README: all listed values are machine-learned estimates of what the stated method would give and should not be cited as calculations or measurements. Some random noise has been added.

At the ML-r2SCAN level, the segregation energy (final minus initial energy as the dopant leaves the semiconductor interior for the best interface site) for one Ga atom in place of a host Ge atom at an interface site in the Zr2Si/Ge(001) stack (remark: an idealized interface) is about -0.60 eV.
For a system consisting of Au(111) on FeSi-type CoSi(110) with O at a dose of 1.2e15 cm^-2 trapped beneath the film (remark: not checked against measurements), the ML-r2SCAN work of separation after relaxation is 0.1 J/m2.
Note on Bi occupying one Si site placed at the amorphous Ba0.8La0.2O1.1-on-Si(001) interface (remark: an idealized interface; a learned potential made the glass): segregation energy (energy change on moving the dopant from inside the semiconductor to its most stable interface site) with ML-r2SCAN is -0.31 eV.
According to ML-HSE06, the pair binding strength (energy by which the neutral pair lies below its separate neutral constituents) for a pair of adjacent defects in SiGe, ordered as zinc blende (the real alloy is random) comprising Na occupying one Si site and the N-on-Ge substitution equals about 3.3 eV.
The association energy (energy released on pairing, with all species neutral) for the Ag interstitial and one W atom in place of a host Ti atom in adjacent positions in the tetragonal SrTiO3 lattice, according to ML-HSE06, is about 2.08 eV.
Method: ML-r2SCAN; property: relaxed separation work (lower of the values for leaving the impurity on the film or on the substrate); structure: Ag(111) on PtCoO2(01-12) (delafossite structure) with an amount of Mn equivalent to 0.83 ML between them (remark: not checked against measurements); value: 2.09 J/m².
System: the Au(001)-on-TaC(001) (rock salt structure) interface carrying an amount of S equivalent to 1/3 ML (remark: not checked against measurements); functional: ML-r2SCAN; work of separation (relaxed, with the impurity staying on whichever surface gives the lower energy): 0.7 J/m2.
The ML-HSE06 value of the binding energy (separated minus paired, all defects neutral) for substitutional H on the O site in the first coordination shell of Li occupying one Zr site in HfZrO4 (Pc) is 1.9 eV.
This section concerns the Al_Si substitutional defect located at the SiGe(110)/Nb3Rh boundary (remark: an idealized interface), whose bulk-to-interface transfer energy (dopant energy at the best interface site minus that in the semiconductor) in ML-r2SCAN is -1.29 eV.
For the pair binding energy of the nearest-neighbour configuration of the W-on-Ge substitution and substitutional Cl on the O site in rutile GeO2 (remark: all defects neutral), ML-HSE06 yields about 2.3 eV.
For the separation energy per unit area (after relaxation, impurity kept on the side that minimizes the energy) of an interface holding S impurities at 7.2e14 cm⁻² between Ru(0001) and MoN(10-10) (δ-MoN structure) (remark: not checked against measurements), ML-r2SCAN yields 0.1 J/m².
ML-HSE06 predicts the pair dissociation energy (energy needed to split the neutral pair into isolated neutral defects) for substitutional Co on the Te site in the first coordination shell of an adsorbed Nb atom in monolayer MoTe2 to be about 1.79 eV.
Evaluating the defect-pair binding energy (all species neutral, positive for attraction) for the nearest-neighbour configuration of a single As atom replacing Si and one Ta atom in place of a host Si atom in SiGe, ordered as zinc blende (the real alloy is random) with ML-HSE06 gives 0.6 eV.
Using ML-r2SCAN+rVV10, we find that the work of separation (relaxed, with the impurity staying on whichever surface gives the lower energy) for Ir(111) bonded to HfO2(110) (polar orthorhombic hafnia structure) with O impurities at 1.4e15 cm⁻² in between (remark: this method failed a lab check: a work of adhesion's change between two substrates) is 0.6 J/m².
Using ML-r2SCAN+rVV10, we find that the relaxed work of separation for the Ni(111)/orthorhombic perovskite-type LaInO3(100) interface after the addition of an amount of C equivalent to 2/3 ML (remark: this method failed a lab check: a work of adhesion's change between two substrates) is 0.91 J/m2.
Estimated segregation energy (energy change on moving the dopant from inside the semiconductor to its most stable interface site) for the amorphous Ti0.6Zn0.4O1.6/SiGe(001) interface with substitutional Ga (remark: an idealized interface; a learned potential made the glass) (ML-r2SCAN): 0.3 eV.
